Calculated results with some random noise added

Task: estimate the approximate HSE result for N on O's site next to Si on Hf's site in monoclinic HfO2 [P21/c] (remark: N_O–Si_Hf(+4) has rearranged away from the named sites).
Answer: (+3/+4) CTL above the VBM 1.4 eV

Task: estimate the approximate HSE result for a V_{Si}-B_{Si} pair in 3C-SiC [F-43m] (remark: B_Si–v_Si can rearrange into a lower defect; v_Si can rearrange into a lower defect).
Answer: binding energy (energy released on pairing) for B_{Si}[−1] + V_{Si}[−1] -> (B_{Si}–V_{Si})[−2] 0.23 eV

Task: estimate the approximate HSE result for a La_{Al}-Ge_{Al} pair in sapphire (Al2O3).
Answer: binding energy (energy released on pairing) for Ge_{Al}[+1] + La_{Al}[0] -> (Ge_{Al}–La_{Al})[+1] 0.22 eV